# Estimates from a network trained on simulations for materials that may not exist (not calculations)

When AlTiHf in P6₃/mmc, #194 is calculated with ML-DFT (r2SCAN), the Drude plasma frequency is 3.56 eV.
We ran ML-DFT (r2SCAN) on a (102)-oriented surface of V₂Na₄O₇ in P2₁2₁2₁, #19 (from the bulk band edges) and found that its ionisation energy is 6.32 eV.